Pt$_2$Os$_3$In$_2$Sc$_2$Y$_4$ (space group #164)
functional: ML-r²SCAN
bulk modulus K: 120 GPa

Ca$_3$Ba/HfO$_2$ interface
functional: ML-r²SCAN
remark: a learned potential made the glass
unrelaxed W$_{ad}$: 2.62 J m⁻²